A fitted model's guesses for known or invented materials:

We ran ML-r²SCAN on Ba2Co4GeAl3 (space group P-4m2) and found that its B/G ratio is 1.70.